At the ML-r²SCAN+rVV10 level, Ti9Cu2Sn4S4 (R-3m) shows a Poisson ratio of 0.287.

According to ML-r2SCAN, ZnSiAs2 (I-42d) has a Poisson ratio of 0.240.

At the ML-r2SCAN level, Cs5IO6 (C2/m) shows a Poisson ratio of 0.334.

According to ML-r2SCAN, BaYF₅ (C2/c) has a Poisson ratio of 0.321.

According to ML-r2SCAN, RaNb5H6 (P-31m) has a Poisson ratio of 0.316.

At the ML-r2SCAN level, ScMg₂Pt₂ (Pmmn) shows a Poisson ratio of 0.363.

At the ML-r2SCAN level, BaRh₅ (C2/m) shows a Poisson ratio of 0.323.

According to ML-r2SCAN, Hf2AgPdPt2 (P321) has a Poisson ratio of 0.365.

At the ML-r2SCAN level, Rb2NaVO4 (P21/m) shows a Poisson ratio of 0.305.

At the ML-r2SCAN level, Si₃Te₂H₆S₃O₂₃ (R3̄m) shows a Poisson ratio of 0.238.

At the ML-r2SCAN level, Zn₃B₂Pt₂₅Au₁₀ (P3̄) shows a Poisson ratio of 0.412.

At the ML-r2SCAN level, PdN (P6₃mc) shows a Poisson ratio of 0.386.

According to ML-r2SCAN, LaPt3Si (P4mm) has a Poisson ratio of 0.337.

At the ML-r2SCAN level, LaMn₆Ge₆ (P6/mmm) shows a Poisson ratio of 0.211.

At the ML-r²SCAN+rVV10 level, C₅H₄MgN₂Se₅ (P2₁) shows a Poisson ratio of 0.284.

According to ML-r2SCAN, Ba6MgIn5 (Cmmm) has a Poisson ratio of 0.243.